- amorphous SiO2/HfO2 stack with an oxide layer whose cations are 50% scandium and 50% indium: ML-r2SCAN (remark: a learned potential made the glass; this method failed a lab check; the HfO2 is largely crystalline) ΔVt -0.118 V
- Hf2MnAl3 in P63/mmc, (10-12) surface: ML-r2SCAN E_surf 2.00 J/m2
- GaSb(100) [F-43m] with a CaHBr(001) [P4/nmm] overlayer: ML-r2SCAN+rVV10 with HSE06 band edges valence band offset of CaHBr with respect to GaSb -3.04 eV
- Gd2O2S in P-3m1, at 300 K: ML-r2SCAN lattice thermal conductivity κ_pure of isotopically pure material 14.8 W/(m K)
- Mo2TiV6 in C2/m, no. 12: ML-r2SCAN elastic shear modulus 51 GPa
- Ag3AsS4 in Pmn21, no. 31, N incorporated on the S sublattice: ML-r2SCAN with HSE06 band edges (remark: further charges may be stable) (1-/0) thermodynamic transition level above the valence band edge 0.59 eV
- Be5Mg7P4Sb4 in P222, no. 16: ML-r2SCAN direction-averaged coefficient of linear thermal expansion (CLTE) at 300 K 12.8 ppm/°C
- CdHfN2(100) slab in Pna21, no. 33, from the bulk band edges: ML-r2SCAN IP 4.89 eV
- AsNbO5 in Ama2, no. 40: ML-DD-r2SCANH with spin-orbit coupling estimated E_gap 5.65 eV
- InLaN2 in R-3m, no. 166, neutral missing N atom, N-rich: ML-r2SCAN energy of formation 1.64 eV
- Pb(100)–single-layer ZrNCl interface: ML-r2SCAN+rVV10 unrelaxed separation energy per unit area 0.28 J/m2
- As7BiO19 in P-6c2, no. 188, neutral missing As atom, As-rich: ML-r2SCAN energy of formation 8.34 eV
- amorphous HfGeO4 on Si3Ge: ML-r2SCAN with hybrid band edges (remark: a learned potential made the glass; this method failed a lab check) conduction-band offset ΔEc (barrier for electrons) 1.32 eV
- F3KPd in Pm-3m, no. 221, at 300 K: ML-r2SCAN lattice thermal conductivity κ_pure of isotopically pure material 1.71 W/(m K)
- Cs2ZnO2 in Ibam: ML-HSE06 estimated E_gap 3.67 eV
- RhIn on a β-Ga2O3(001) substrate: ML-r2SCAN with HSE06 band edges (remark: this method failed a lab check) n-type Schottky barrier 0.95 eV